These notes report only estimates from a machine-learned model of what the named methods would give, not calculations or measurements. Some random noise has been added.

Here the cumulative binding energy for a vacant site bordered by one Bi and one Si in substitutional positions in diamond-cubic Ge (Fd-3m) (remark: all defects neutral) is given by ML-HSE as 2.0 eV.
As for a Bi dopant on a Ca site neighboring an interstitial N atom in CaF₂ (calcium fluoride) (Fm-3m), the binding energy E_b (energy released on pairing) for neutral defects with ML-HSE comes out at 4.2 eV.
This section concerns one Cl atom in an interstitial position at the plane of contact between PtGe and Si(111) (remark: an idealized interface), whose best-site segregation energy (interface minus semiconductor interior) in ML-r²SCAN is -2.4 eV.
The entry for the Sc_Ti-O_i complex in rutile titanium dioxide (P4_2/mnm) records the ML-HSE association energy for neutral defects (energy released on pairing) as 0.7 eV.
For a vacancy of Ga next to Ti on Ga's site in zinc-blende GaSb (F-43m), we find the ML-HSE binding energy of the complex for neutral pair from neutral constituents (isolated defects minus complex) to be 0.9 eV.
The entry for an extra Co atom between lattice sites trapped by a single GaV defect in elemental silicon (remark: all defects neutral) records the ML-HSE incremental interstitial binding energy as 3.35 eV.
Using ML-r²SCAN, we find that the dopant segregation energy for one N atom in an interstitial position at the junction of GdSi₂ (ThSi2 type) and Si(100) (remark: an idealized interface) is about -3.2 eV.
Within the ML-r²SCAN approximation, the work of separation after relaxation for a layer of Ag(111) on a substrate of TaN(101̄1) (ε-TaN type) with 7.2 S atoms per square nanometre sandwiched between them (remark: not checked against measurements) takes the value about 0.7 J/m2.
Entry for an interface between LaIr₅ and Si(111) containing one C atom in an interstitial position (remark: an idealized interface): ML-r²SCAN interface segregation energy (lowest-energy interface site minus semiconductor bulk site) = -2.1 eV.
What does ML-r²SCAN give for the relaxed separation work of Ir(111) bonded to ruthenium diboride-structured OsB₂(210) with N at 0.42 monolayer coverage in between (remark: not checked against measurements)? about 2.2 J/m2.
For the best-site segregation energy (interface minus semiconductor interior) for one Sb atom in place of a host Ge atom in the interfacial region of a-SiO₂/Ge(100) (remark: an idealized interface; a learned potential made the glass), the ML-r²SCAN value is about -0.18 eV.
Note that the ML-r²SCAN interfacial dopant segregation energy for LaCu₂ on Si(100) with the B interstitial at the interface (remark: an idealized interface) is -4.1 eV.
Turning to a nearest-neighbor Si<sub>S</sub>–Nb<sub>i</sub> pair in 2H-molybdenum disulfide, the ML-HSE binding energy (positive if they attract) (between neutral defects) amounts to 2.25 eV.
We consider a Si substitutional adjacent to an O interstitial defect in diamond-cubic germanium, for which the ML-HSE binding energy (positive if they attract) (between neutral defects) is about 0.83 eV.
We report the ML-r²SCAN solute segregation energy (energy with the dopant at its preferred interface site less that with it in the semiconductor) for an interface between Sb and Ge(100) containing the Sc interstitial (remark: an idealized interface) as -2.8 eV.
